Machine-learning estimates, not calculations

{"formula": "AlNbO4(001)/BaSnF6(11-20)", "xc": "estimated r²SCAN+rVV10", "work of separation [J/m2]": 0.7}
{"formula": "P6/mmm YCu5(0001) on Pm-3m LaB6(111)", "xc": "estimated r²SCAN+rVV10", "work of separation [J/m2]": 2.6}
{"formula": "Pm-3m HoTl(100) on Pm-3m NdCd(110)", "xc": "estimated r²SCAN+rVV10", "work of separation [J/m2]": 2.2}
{"formula": "NdSe(100)/6H SiC(10-10)", "xc": "estimated r²SCAN+rVV10", "remark": "this method failed a lab check: work of separation", "work of separation [J/m2]": 2.3}
{"formula": "PrMg(100)/Ta2AlC(0001)", "xc": "estimated r²SCAN+rVV10", "work of separation [J/m2]": 3}
{"formula": "Ti3Ge(101)/Pd4S(100)", "xc": "estimated r²SCAN+rVV10", "work of separation [J/m2]": 4.5}
{"formula": "HfGe2(010)/AuSn(10-10)", "xc": "estimated r²SCAN+rVV10", "work of separation [J/m2]": 1.7}
{"formula": "Mo3B2(100)/Co2Al9(001)", "xc": "estimated r²SCAN+rVV10", "work of separation [J/m2]": 5.1}
{"formula": "Fm-3m Co2FeAl(100) on P63/mmc Mg(10-11)", "xc": "estimated r²SCAN+rVV10", "work of separation [J/m2]": 3.2}
{"formula": "ZrPtGe(100)/CdF2(110)", "xc": "estimated r²SCAN+rVV10", "remark": "this method failed a lab check: work of separation", "work of separation [J/m2]": 2.9}
{"formula": "KO(110)/InS(100)", "xc": "estimated r²SCAN+rVV10", "work of separation [J/m2]": 0.6}
{"formula": "ZnO(10-10)/MgSiN2(010)", "xc": "estimated r²SCAN+rVV10", "work of separation [J/m2]": 1.7}
{"formula": "Fm-3m Na2Te(111) on R-3m Th3N4(0001)", "xc": "estimated r²SCAN+rVV10", "work of separation [J/m2]": 0.4}
{"formula": "Cu(111)/Nb5B6(010)", "xc": "estimated r²SCAN+rVV10", "work of separation [J/m2]": 3.8}
{"formula": "CaZrO3(001)–In(101) interface", "xc": "estimated r²SCAN+rVV10", "remark": "this method failed a lab check: a work of adhesion's change between two substrates", "work of separation [J/m2]": 0.7}
{"formula": "Al(100)/Nb2AlC(0001)", "xc": "estimated r²SCAN+rVV10", "work of separation [J/m2]": 4.3}
{"formula": "V8N(100)/Ni3P(100)", "xc": "estimated r²SCAN+rVV10", "work of separation [J/m2]": 5.2}
{"formula": "Nd(0001)/4H SiC(0001)A", "xc": "estimated r²SCAN+rVV10", "remark": "this method failed a lab check: work of separation", "work of separation [J/m2]": 4.2}
{"formula": "TiAlN2(001) [rock salt (100)]/Ti2O(0001)", "xc": "estimated r²SCAN+rVV10", "work of separation [J/m2]": 3.5}
{"formula": "Im-3m Mo(111) on Fm-3m K2O(111)", "xc": "estimated r²SCAN+rVV10", "remark": "this method failed a lab check: work of separation", "work of separation [J/m2]": 1.9}
{"formula": "CdF2(111)–Os(0001) interface", "xc": "estimated r²SCAN+rVV10", "remark": "this method failed a lab check: a work of adhesion's change between two substrates", "work of separation [J/m2]": 1.2}
{"formula": "Pm-3m Fe4N(100) on F-43m BN(110)", "xc": "estimated r²SCAN+rVV10", "remark": "this method failed a lab check: work of separation", "work of separation [J/m2]": 3.1}
{"formula": "Ti6Ge5(011)/PtIn2(111)", "xc": "estimated r²SCAN+rVV10", "work of separation [J/m2]": 2.2}
{"formula": "Pnnm CuSe2(101) on P63cm GdInO3(10-10)", "xc": "estimated r²SCAN+rVV10", "remark": "this method failed a lab check: work of separation", "work of separation [J/m2]": 1.1}